Within ML-r2SCAN+U, La2CoTiO6 in R-3 is found to have a bulk modulus of elasticity of 164 GPa.

Hf₄Ga₇Rh₈ in Im-3m, No. 229 was studied in ML-r²SCAN, where its bulk modulus of elasticity equals 182 GPa.

Within ML-r²SCAN, MnGaAs in I4/mmm, No. 139 is found to have a bulk modulus of elasticity of 65 GPa.

Within ML-r²SCAN, SrSiOS₂ in P2₁2₁2₁, No. 19 is found to have a bulk modulus of elasticity of 38 GPa.

Within ML-r²SCAN, Sr₂Mg₂Ru in I4/mmm, No. 139 is found to have a bulk modulus of elasticity of 29 GPa.

Sc3Ir7P4 in C2/m was studied in ML-r²SCAN, where its bulk modulus of elasticity equals 230 GPa.

RaSrNi2F8 in I-4 was studied in ML-r²SCAN, where its bulk modulus of elasticity equals 58 GPa.

Within ML-r²SCAN, Nb₉In₆Co₅ in P4/mmm, No. 123 is found to have a bulk modulus of elasticity of 137 GPa.

Ni2PtGa5 in I4/mmm was studied in ML-r²SCAN, where its bulk modulus of elasticity equals 137 GPa.

Within ML-r²SCAN, Mn₂LaIr₂ in Immm, No. 71 is found to have a bulk modulus of elasticity of 125 GPa.

Within ML-r²SCAN, CrNiCuPd in Pmmm, No. 47 is found to have a bulk modulus of elasticity of 164 GPa.

S₁₀H₁₀Cl₂Cu₂N₂ in P-1, No. 2 was studied in ML-r2SCAN+rVV10, where its bulk modulus of elasticity equals 14 GPa.

Within ML-r²SCAN, Sr₂HfIrO₆ in Fm-3m, No. 225 is found to have a bulk modulus of elasticity of 191 GPa.

Cr(SO4)2 in C2/m was studied in ML-r2SCAN+U+rVV10, where its bulk modulus of elasticity equals 19 GPa.

Within ML-r²SCAN, Ca₃Ni₂H₂N₃ in I4/mmm, No. 139 is found to have a bulk modulus of elasticity of 93 GPa.

Within ML-r²SCAN, GaPt₂V₂Se₈ in Imm2, No. 44 is found to have a bulk modulus of elasticity of 56 GPa.

Within ML-r2SCAN+rVV10, LaMg₅Ga₂ in Immm, No. 71 is found to have a bulk modulus of elasticity of 50 GPa.

Within ML-r²SCAN, FeMnPd₂ in Imma, No. 74 is found to have a bulk modulus of elasticity of 156 GPa.

Sc₅RhGa₄ in P4/mmm, No. 123 was studied in ML-r²SCAN, where its bulk modulus of elasticity equals 94 GPa.

Within ML-r²SCAN, BaMg₂(PO₄)₂ in P2₁/c, No. 14 is found to have a bulk modulus of elasticity of 64 GPa.

Al2MoO4(SeO3) in P21 was studied in ML-r²SCAN, where its bulk modulus of elasticity equals 57 GPa.

ScCuInGa in Pmmm, No. 47 was studied in ML-r²SCAN, where its bulk modulus of elasticity equals 89 GPa.

Within ML-r²SCAN, LaZn₃Ga in R3m, No. 160 is found to have a bulk modulus of elasticity of 74 GPa.

bismuth chloride (BiCl₃) in P-31m, No. 162 was studied in ML-r2SCAN+rVV10, where its bulk modulus of elasticity equals 12 GPa.